crystal  space group  functional  remark  result
monoclinic Cs3C2Br9  C2/m, no. 12  ML-r2SCAN+rVV10 shifted to the HSE06 gap  -  optical constant n at 589 nm 1.95
tetragonal HoRh2Ge2  I4/mmm, no. 139  ML-r2SCAN meta-GGA  -  reflectance at a wavelength of 550 nm 49.2 %
orthorhombic CaInZn2  Pnma, no. 62  ML-r2SCAN meta-GGA  -  wavelength of the reflectance dip 554 nm
KCa(CO3)F  P-62m  ML-r2SCAN meta-GGA  -  intensity of the strongest IR band 2128 km/mol
tetragonal Ni2GeB2  I4/mmm, no. 139  ML-r2SCAN meta-GGA  -  wavelength of the reflectance dip 487 nm
monoclinic La2Rh3CoGa4  Pc, no. 7  ML-r2SCAN meta-GGA  -  interband ε2 at 1.25 eV 31.6
orthorhombic MgCIr  Cmcm, no. 63  ML-r2SCAN meta-GGA  -  maximum atomic magnetic moment μ_max 0.198 μ_B
monoclinic SrAu2Sn2  C2/m, no. 12  ML-r2SCAN meta-GGA  -  cell volume per atom 25.4 Å^3/atom
monoclinic PbN2Br2  C2/m, no. 12  ML-r2SCAN + spin-orbit coupling  -  valence-band spin splitting 0.00 meV
orthorhombic AcTaSiS2  Pnma, no. 62  ML-rev-vdW-DF2  -  magnetic moment per atom 0.000 μ_B/atom
monoclinic NdGaBi2  Pm, no. 6  ML-r2SCAN+rVV10  4f moments left out  magnetic moment per atom 0.000 μ_B/atom
tetragonal Ba3Ga2O6  I4/mmm, no. 139  ML-r2SCAN meta-GGA  -  refractive index n 2.05
tetragonal MgNiSeF2  P4mm, no. 99  ML-r2SCAN+rVV10 shifted to the HSE06 gap  -  long-wavelength Δn 0.40
Na5H7S4O18  P-1  ML-r2SCAN meta-GGA  -  estimated direct band gap 6.26 eV
film of orthorhombic YSi (111) on TiO2 (110) [P4_2/mnm]  -  ML-r2SCAN+rVV10  -  shortest film–substrate distance 2.03 Å
monoclinic AlAg3Sn3Pd4Pt9  P2/m, no. 10  ML-r2SCAN meta-GGA  -  single-crystal elastic constant C33 257 GPa